NaY3F10 (Fm-3m) (at 300 K) was studied in ML-r²SCAN, where its isotopically pure κph equals 2.9 W/m-K. Within ML-r²SCAN+rVV10, melt-quenched amorphous aluminum zinc oxynitride (Al0.82Zn0.18O1.025N0.256) (remark: a learned potential made the glass) is found to have a Young's modulus (Y) of 157 GPa. LiY2OsO6 (No. 14) was studied in ML-r²SCAN, where its predicted band-gap energy equals 1.3 eV. Ca2ZnO3 (No. 59) was studied in ML-r²SCAN and HSE06, where its static dielectric constant equals 16. KNbO3/KTa0.5Nb0.5O3 on KTa0.25Nb0.75O3(001) was studied in an ML model of a dielectric-dependent hybrid + spin-orbit coupling (remark: this method failed a lab check), where its conduction band discontinuity ΔEc (positive if higher in KTa0.5Nb0.5O3) equals 0.3 eV. the amorphous ZrO2/largely disordered AuRu interface, with 4.5 interfacial O atoms per nm² was studied in ML-r²SCAN (remark: a learned potential made the glass; this method failed a lab check), where its effective workfunction Φ_eff equals 5.5 eV. Cu3Ga2 (No. 12) was studied in ML-r²SCAN, where its E_f equals -0.1 eV atom⁻¹. Within ML-r²SCAN, Y4Mg3Si4Ni4N6 (R-3m) is found to have a G-modulus of 95 GPa.